Surrogate-model predictions for real and hypothetical materials.

Calculations on LaCu2 on InAlP2(001) with ML-r2SCAN with HSE06 band edges (remark: this method failed a lab check) yield an electron barrier of 0.7 eV.